Machine-learning estimates, not calculations

[ML-predicted HSE06] θ-Al2O3, zirconium–copper defect pair (ZrAl–CuAl) (remark: shallow levels aren't counted): (0/-) acceptor level above the valence band = 3.08 eV